At the ML-r2SCAN+rVV10 level, Bi8 Cs6 Ga1 In3 K2 Li4 (space group Pnma) shows a formation enthalpy of -0.55 eV atom⁻¹.
According to ML-r2SCAN with HSE06 band edges, NbSn2 on InGaP2(001) (remark: this method failed a lab check) has an n-type Schottky barrier height of 0.93 eV.